Estimates, from a fitted model

For each compound: ML-estimated θ_D [kelvin]; ML-estimated bulk modulus [gigapascals]; ML-estimated thermal conductivity [W/(cm K)]; ML-estimated volume per atom [Å³]
DyPd2Si2, 328 142 0.326 16.73
Na7Br3O2, 300 29.4 0.0183 20.7
V3Ag0.06Rh0.94, 472 212 0.204 13.68
DyCdAgP2 (P-3m1), 266 71 0.0191 21.0
YCr2SiC, 504 140 0.097 13.93
LaCoP2, 402 104 0.101 18.57
Co1.33Fe0.67CrGa, 403 180 0.056 12.05
VSi3Se8, 170 18.7 0.0184 26.3
Ti1.67Ni2Sn1.33, 350 143 0.0440 15.34
TmGa2Rh (Fm-3m), 266 114 0.160 17.44
LuAs2S, 285 87 0.078 20.0
MnSiSc2, 421 90 0.0405 17.99
SmEuGa2, 226 46.7 0.051 26.1
DyRh2B2O, 383 216 0.126 12.14
NaLu(WO4)2, 315 117 0.0285 12.21
Zr4GaS2, 339 127 0.056 19.00
LaIr2O2, 286 191 0.091 14.32
BaCoGe, 189 30.2 0.0292 25.8
Au2B2Ta, 285 216 0.249 12.51
Tl2Mg3S2 (C2/m), 214 42.3 0.100 23.1
RbOs2Se6, 162 33.6 0.0262 24.6
Mn7Si3, 508 156 0.051 12.14
La0.92Eu0.08Cu0.97Sb2, 226 71 0.137 24.6
LiSb, 217 28.8 0.068 22.5